# Properties predicted by machine learning for possibly hypothetical materials (not first-principles results)

With ML-r2SCAN+U, we obtain for FeSbO2Br (space group C2/m) (remark: without LO-TO splitting) a maximum zone-center phonon frequency (no LO-TO splitting) of 613 1/cm. Calculations on Cl on S's site in In2Si3S3 (space group R-3) with ML-r2SCAN with HSE06 band edges (remark: further charges may be stable) yield an acceptor ionization energy (-/0) of 1.05 eV. With ML-r2SCAN+rVV10 with HSE06 band edges, we obtain for Re (0001) on rock salt-structured KCl (110) an electron injection barrier of 2.49 eV. With ML-DFT-r2SCAN, we obtain for As₄GaHgSbSi(110) surface (space group P222, #16) a γ_surf of 0.44 J m⁻². With ML-DFT-r2SCAN, we obtain for F₂La₂OSe (space group P6₃/m, #176) (at a temperature of 300 K) a κL (isotopically pure) of 2.98 W m-1 K-1. Calculations on O₃₉Sr₁₆V₁₂ (space group P1, #1) with ML-DFT-HSE06 yield an optical dielectric constant of 5.79. Calculations on the (0001) surface of vanadium carbide (VC) (space group P6₃/mmc, #194) with an ML model of the study of adsorption in HSE06 (starting from r2SCAN's structures) yield an E_ads(F) from HSE06 of -1.92 eV. With ML-DFT-r2SCAN, we obtain for the (011) surface of cadmium azide (Cd(N₃)₂) (space group Fddd, #70) an IP of 6.65 eV.